Estimated by a model fitted to DFT

formula  case  method  result
crystalline InGaZnO4, with Ga and Zn ordered in rows  antimony at an indium site next to a H_i interstitial  ML-predicted HSE06  pair binding energy at total charge +3 -0.67 eV
4H-SiC  N_i defect adjacent to substitutional Cl on the Si site  surrogate HSE06  binding energy (positive if they attract) (Cl_Si(0) + N_i(-1) → Cl_Si–N_i(-1)) 2.22 eV